# Predictions of a model fitted to DFT for real and hypothetical materials

formula  theory  remark  estimated Tauc gap energy E$_T$ [eV]
amorphous Zr72Ti23Ta5 oxide  ML-r2SCAN with HSE06's shift  a learned potential made the glass; this method failed a lab check  4.4
Ge-As-Ti-Se glass (22 at.% As, 22 at.% Ti and 9 at.% Se, balance Ge)  ML-r2SCAN with HSE06's shift  a learned potential made the glass; this method failed a lab check  1.3
Se-Sb-Ta glass (18 at.% Sb and 13 at.% Ta, balance Se)  ML-r2SCAN with HSE06's shift  a learned potential made the glass; this method failed a lab check  1.4
Te-Se-Ge glass (33 at.% Se and 10 at.% Ge, balance Te)  ML-r2SCAN with HSE06's shift  a learned potential made the glass; this method failed a lab check  0.7
Zn-Sc-O glass (cation ratio Zn:Sc = 92:8)  ML-r2SCAN with HSE06's shift  a learned potential made the glass; this method failed a lab check  2.4
amorphous Ge30Se40In30  ML-r2SCAN with HSE06's shift  a learned potential made the glass; this method failed a lab check  0.5
aluminum titanium barium oxide glass (Al$_{0.47}$Ti$_{0.34}$Ba$_{0.19}$O$_{1.575}$)  ML-r2SCAN with HSE06's shift  a learned potential made the glass; this method failed a lab check  4.6
S-Te-Ge glass (28 at.% Te and 13 at.% Ge, balance S)  ML-r2SCAN with HSE06's shift  a learned potential made the glass; this method failed a lab check  1.2
Se-Ge-Sb glass (37 at.% Ge and 10 at.% Sb, balance Se)  ML-r2SCAN with HSE06's shift  a learned potential made the glass; this method failed a lab check  1.0
K$_{24.6}$Si$_{19.9}$B$_{2.8}$O$_{45.3}$N$_{7.4}$ glass  ML-r2SCAN with HSE06's shift  a learned potential made the glass; this method failed a lab check  4.9
amorphous Sn10Te90  ML-r2SCAN with HSE06's shift  a learned potential made the glass; this method failed a lab check  0.3
amorphous Ag26Si27Ge7Te40  ML-r2SCAN with HSE06's shift  a learned potential made the glass; this method failed a lab check  0.5